These calculated values have been blurred a little, so none is exact.

Property: segregation energy from bulk Si; system: H as an interstitial at the interface of Ge on Si(110) (1.59×10¹⁴ per cm²); approximate hybrid DFT (HSE06) value: -0.03 eV.
Evaluating the binding energy Eb (isolated defects minus complex) for neutral pair from neutral constituents for the chlorine–nitrogen complex (Cl_O–N_O) in B4 ZnO with approximate hybrid DFT (HSE06) gives about 1.82 eV.
The predicted interface segregation energy with respect to a bulk-like site in GaAs for an interstitial O atom at the GaAs-on-Ge(001) interface (2D concentration of 1.55×10¹⁴ atoms per cm²) (remark: a nearly equal site gives another shift), using approximate DFT (r2SCAN), is -0.52 eV.
Density functional theory with approximate r²SCAN+rVV10 puts the ideal work of separation for Cr (110) on a Ta₂Si (112) substrate at 4.30 J/m2.
For the 2D heterostructure Mo₀.₂₅W₀.₇₅Se₂/ZrS₂ (remark: this method failed a lab check: barrier for holes), the approximate r²SCAN+rVV10 with HSE06 band edges valence-band edge of ZrS₂ above that of Mo₀.₂₅W₀.₇₅Se₂ is about -1.83 eV.
The value we adopt for the approximate DFT (r2SCAN) unrelaxed work of adhesion of crystalline Hf3WN4 on amorphous HfO2 with 4.5 O/nm² between them (remark: a learned potential made the glass) is about 5.5 J/m2.
With the approximate hybrid DFT (HSE06) functional, the interface segregation energy with respect to a bulk-like site in In₀.₅Ga₀.₅P for Se in place of P at the interface of In0.5Al0.5P on In0.5Ga0.5P(001) (1.55×10¹⁴ per cm²) works out to about -0.1 eV.
Q: What is the approximate hybrid DFT (HSE06) band offset shift (In₀.₅Ga₀.₅P − GaAs) for Bi incorporated on As or P sites at the In₀.₅Ga₀.₅P/GaAs(001) heterojunction interface (2D concentration of 1.56×10¹⁴ atoms per cm²)? A: about 0.0 eV.
When diffusion of the Bi_Si-V_Si complex in 3C-SiC (-1 charge state, unpaired electrons: 2) (remark: The final single points moved r2SCAN's barrier by +0.19 eV, so it depends on the k-points, or on which electronic state a run finds; At the lowest form or the saddle a carrier is only weakly bound, and spreads over much of the supercell; In HSE06 the form with 0 unpaired electrons is 0.09 eV lower, and its own barrier is 4.93 eV) is treated with approximate DFT (r2SCAN), the highest saddle-point energy for solute jumps is 2.9 eV.
Within the approximate HSE06+SOC approximation, the conduction-band edge of Al₀.₅Ga₀.₅N above that of In₀.₀₆₂₅Ga₀.₉₃₇₅N for In₀.₀₆₂₅Ga₀.₉₃₇₅N/Al₀.₅Ga₀.₅N on In₀.₁₂₅Al₀.₈₇₅N(0001) takes the value about 0.76 eV.
